Estimates from a network trained on simulations for real and hypothetical materials (not calculations)

According to ML-PBEsol, Sc5Hf2N7 [Immm, #71] has a shear modulus μ of 182 GPa.
According to ML-r2SCAN with hybrid band edges, a-Al0.6Y0.4O1.8/InP (remark: a learned potential made the glass; this method failed a lab check) has a conduction-band offset ΔEc (Al0.6Y0.4O1.8 relative to InP) of 2.82 eV.
At the ML-r2SCAN+U and HSE06 level, Sr3Cr2Hg3O4F12 [Pm, #6] shows a static dielectric constant of 10.8.
At the ML-r2SCAN level, Sr4MgSb [I4/mmm] shows an electrical resistivity at 300 K of 58 micro-ohm cm.
At the ML-HSE06 level, a fluorine vacancy defect (v_F) in Rb5Ca3CdBrF12 [P-1, #2] (remark: further charges may be stable) shows a (0/-) level relative to the valence band maximum of 5.14 eV.
At the ML-r2SCAN+rVV10 with HSE06 band edges level, RuSb2(010) [Pnnm] with an InOF(100) [Fddd] overlayer shows a VBO (InOF − RuSb2) of -2.89 eV.
At the ML-r2SCAN+rVV10 level, C3H4N3ORbSe3 [P-1, #2] shows an effective mass (holes) of 2.88 m_e.
At the ML-r2SCAN+rVV10 level, bilayer ZnAsSe3 (remark: this method failed a lab check) shows an ideal work of separation of 0.275 J/m².
At the ML-HSE06 level, Sr4Ag2Mn3O8W2 [I4/mmm, #139] shows an estimated band gap of 0.00 eV.
At the ML-r2SCAN+rVV10 level, Sr4AuBi2 [R-3m, #166] shows a formation energy from the elements of -0.92 eV atom⁻¹.
At the ML-r2SCAN level, dilute-limit S incorporation in fcc Ni shows a heat of solution with respect to the pure elemental solute of 0.42 eV.
According to ML-r2SCAN, the (Sb_B + B_Sb) defect complex in BSb [F-43m, #216] (charge: 0) has a close anti-site pair energy of 4.14 eV.